Surrogate-model predictions

Compound & Symmetry & Case & Functional & Remark & Result \\
\hline
sphalerite ZnSe & - & phosphorus at the selenium position adjacent to nitrogen at an interstitial site (P$_{Se}$–N$_{i}$) & ML-estimated DFT-HSE06 & shallow levels aren't counted & transition level above valence band (-1/-2) 1.71 eV \\
ZrSiO4 & I41/amd & Al on Si's site next to interstitial Ni & surrogate DFT-HSE06 & shallow levels aren't counted & transition level above valence band (0/-1) 4.09 eV \\
wurtzite AlN & - & phosphorus at the aluminum position adjacent to tin at the aluminum position (P$_{Al}$–Sn$_{Al}$) & ML-estimated DFT-HSE06 & shallow levels aren't counted & transition level above valence band (-1/-3) 5.28 eV \\
HfO$_2$ & Pca2$_1$ & nickel at an interstitial site adjacent to an oxygen self-interstitial (Ni$_{i}$–O$_{i}$) & ML-predicted DFT-HSE06 & shallow levels aren't counted & transition level above valence band (-2/-4) 5.55 eV \\
cubic CaF$_2$ & - & yttrium at the calcium position adjacent to beryllium at an interstitial site (Y$_{Ca}$–Be$_{i}$) & surrogate DFT-HSE06 & shallow levels aren't counted & transition level above valence band (+3/+1) 5.91 eV \\
sinoite (Si$_2$N$_2$O) & - & sulfur at the nitrogen position adjacent to zinc at the silicon position (S$_{N}$–Zn$_{Si}$) & ML-estimated DFT-HSE06 & shallow levels aren't counted & transition level above valence band (-1/-3) 6.33 eV \\
C-type Sc$_2$O$_3$ & - & beryllium at the scandium position adjacent to molybdenum at the scandium position (Be$_{Sc}$–Mo$_{Sc}$) & ML-predicted DFT-HSE06 & shallow levels aren't counted & transition level above valence band (0/-1) 4.56 eV \\
zinc blende InP & - & iron at the indium position adjacent to an indium-site vacancy (Fe$_{In}$–V$_{In}$) & ML-DFT-HSE06 & shallow levels aren't counted & transition level above valence band (0/-1) 0.62 eV \\
sapphire (Al$_2$O$_3$) & - & iron at the aluminum position adjacent to silicon at the oxygen position (Fe$_{Al}$–Si$_{O}$) & ML-estimated DFT-HSE06 & shallow levels aren't counted & transition level above valence band (-2/-3) 5.95 eV \\
hexagonal La2O3 & P-3m1 & In on La's site next to Zn on La's site & ML-predicted DFT-HSE06 & shallow levels aren't counted & transition level above valence band (+2/+1) 0.39 eV \\
monoclinic ZrO$_2$ & P2$_1$/c & tellurium at the oxygen position adjacent to nitrogen at an interstitial site (Te$_{O}$–N$_{i}$) & estimated DFT-HSE06 & shallow levels aren't counted & transition level above valence band (-1/-2) 3.73 eV \\
Si-I & - & magnesium on a lattice site adjacent to nickel at an interstitial site (Mg$_{Si}$–Ni$_{i}$) & ML-estimated DFT-HSE06 & shallow levels aren't counted & transition level above valence band (+1/0) 0.11 eV \\
cubic In$_2$O$_3$ & - & cadmium at the indium position adjacent to an indium-site vacancy (Cd$_{In}$–V$_{In}$) & ML-predicted DFT-HSE06 & shallow levels aren't counted & transition level above valence band (+1/0) 1.03 eV \\
rock salt MgO & - & tellurium at the oxygen position adjacent to copper at an interstitial site (Te$_{O}$–Cu$_{i}$) & ML-DFT-HSE06 & shallow levels aren't counted & transition level above valence band (+2/+1) 2.49 eV \\
ZB GaAs & - & gallium-site vacancy adjacent to vanadium at an interstitial site & estimated DFT-HSE06 & shallow levels aren't counted & transition level above valence band (-1/-2) 1.15 eV \\
wurtzite BeO & P6$_3$mc & carbon at the beryllium position adjacent to tantalum at the beryllium position (C$_{Be}$–Ta$_{Be}$) & estimated DFT-HSE06 & shallow levels aren't counted & transition level above valence band (-3/-4) 9.29 eV \\